Surrogate-model predictions

Within estimated r²SCAN+rVV10, Im-3m Ta (111) with a P6_3/mmc Dy (0001) overlayer is found to have a work of separation of 3.45 J m-2.
Pm-3m HfRu (110) with a Pnnm Pd2B (110) overlayer was studied in estimated r²SCAN+rVV10, where its work of separation equals 3.57 J m-2.